Estimated by a model fitted to DFT

compound, theory, remark, work of separation [J/m²]
hexagonal Cd(0001)/hexagonal BeO(0001)B stack, ML-predicted r2SCAN+rVV10, this method failed a lab check: work of separation, 0.62